Within ML-HSE06, substitutional barium on the gold site (Ba_{Au}) in AuCs2P in #63 (remark: further charges may be stable) is found to have a donor level (+/0) above E_v of 1.3 eV.
Substitutional selenium on the silicon site (Se_{Si}) in orthorhombic Ru2Si3 was studied in ML-HSE06 (remark: further charges may be stable), where its donor level (+/0) above E_v equals 0.9 eV.
Within ML-DD-RSH-CAM, substitutional phosphorus on the silicon site (P_{Si}) in Ga2O8Sc2Si in #1 (remark: further charges may be stable) is found to have a donor level (+/0) above E_v of 6.4 eV.
Substitutional bromine on the oxygen site (Br_{O}) in ErKO2 in #166 was studied in ML-HSE06 (remark: further charges may be stable; 4f levels left out), where its donor level (+/0) above E_v equals 5.4 eV.
Substitutional aluminum on the magnesium site (Al_{Mg}) in Ga2GeMgN4 in #121 was studied in ML-r²SCAN with HSE06 band edges (remark: further charges may be stable), where its donor level (+/0) above E_v equals 3.4 eV.
O vacancy in C8H6O5Zn in C2/c was studied in ML-DD-RSH-CAM (remark: further charges may be stable), where its donor level (+/0) above E_v equals 2.9 eV.
A sulfur self-interstitial (S_{i}) in AlCuIn2S4 in #42 was studied in ML-r²SCAN with HSE06 band edges (remark: further charges may be stable), where its donor level (+/0) above E_v equals 0.5 eV.
Within ML-r²SCAN with HSE06 band edges, a tin-on-zinc antisite (Sn_{Zn}) in As2HgP2Sn2Zn in #9 (remark: further charges may be stable) is found to have a donor level (+/0) above E_v of 0.5 eV.